Estimated by a model fitted to DFT

P3221 SiO2(10-11) on P4/nmm Ba2OTe(001) | surrogate r2SCAN+rVV10 | work of separation (WoS): 1.3 J/m²
Si(111) (Fd-3m)/Ca4P2O(001) (I4/mmm) stack | surrogate r2SCAN+rVV10 | work of separation (WoS): 1.4 J/m²
YAg(100) (Pm-3m)/WC(11-20) (P-6m2) stack | surrogate r2SCAN+rVV10 | work of separation (WoS): 3.8 J/m²
Pnma SrY2O4(001) on P4/nmm LaOF(100) | surrogate r2SCAN+rVV10 | work of separation (WoS): 1 J/m²